{"compound": "triclinic Y7GeW8O32", "space_group": "P1, #1", "method": "ML-r2SCAN+U and HSE06", "static εr": 19.0}
{"compound": "ZrN(100)/CdSiAs2(110)", "method": "ML-r2SCAN+rVV10", "remark": "this method failed a lab check", "ideal work of separation (W_sep) [J m-2]": 1.35}
{"compound": "CaZnF4(001)/HgCdTe2(100) [zincblende (110)] heterostructure", "method": "ML-r2SCAN+rVV10 with HSE06 band edges", "hole barrier from CaZnF4 into HgCdTe2 [eV]": -5.12}
{"compound": "triclinic NaGaTiGeO6", "space_group": "P1, #1", "method": "ML-r²SCAN", "optical dielectric constant calculated with r2SCAN": 3.59}